Estimates, from a fitted model

For each compound: ML-estimated band gap [eV]; ML-estimated atomic volume [Å³]
P0.9Al0.1 is 1.49 19.80
In₀.₉₇Ga₀.₀₃N [F4̄3m, no. 216] is 0.94 15.26
B4 C4 I1 Na3 O2 is 2.70 14.51
Si₀.₈Ge₀.₂O₂ is 7.33 12.75
La4 O4 Pb1 Se4 is 1.33 22.2
EuCuHS is 1.59 16.70
Cd0.89Zn0.11S is 2.51 24.5
B1 Fe1 Se6 Sr3 is 1.28 25.4
RbTaGe₂.₃Si₀.₇O₉ is 4.62 15.33
Ge1 Li5 P3 is 1.90 16.43
Cs1 Hg1 S3 Yb1 is 2.46 27.6
MgZn₁.₉₈Cd₀.₀₂Te₃ is 2.55 29.7
Mg₂Ge₀.₉Si₀.₁ is 0.70 21.7
Tb2Cl4O13 is 7.05 14.72
Al₀.₈₂Fe₀.₁₈N is 2.80 10.50
K₃Sm₀.₆Nd₀.₄As₂S₈ is 2.26 27.8
SrGe6N8 is 2.83 13.42
magnesium metastannate is 4.58 11.13
Rb2AgSbI6 [Fm-3m] is 1.72 41.8
Br1 Cd1 Cl1 is 5.03 26.8
Mo1 O6 S1 Zr1 is 3.36 15.67
Na₀.₆Rb₀.₄AsSe₂ [Cc, no. 9] is 1.86 28.6
AlSe₀.₁Te₀.₉ is 2.00 28.5
Mn2 O7 Os2 is 0.62 11.11
K3Ta2SbSe11 [Cc] is 1.55 28.5
Ge1 Hg1 S4 Sr1 is 3.01 24.6
Ag1 K1 S4 Sn2 is 1.66 24.7
Mg2CaWO6 is 3.76 11.19
CaFeGe₀.₂₅Si₁.₇₅O₆ is 3.14 11.34
Rb₀.₇₅Cs₀.₂₅Cl is 8.10 36.2
CuLi2NaO2 is 3.04 11.63
Ag2 Cd1 Ge5 Na12 S18 is 2.83 23.1